Surrogate-model predictions

Fe on Hf's site next to S on O's site in monoclinic HfO2 was studied in ML-predicted HSE06, where its pair binding energy at total charge +5 equals 2.5 eV.